SrAlRh2Ga4 [R-3m] was studied in ML-r²SCAN, where its least unscreened plasma energy over polarisations equals 2.09 eV.
the W-Mo-Tc compound W₂MoTc [Fm3̄m] was studied in ML-r²SCAN, where its least unscreened plasma energy over polarisations equals 7.03 eV.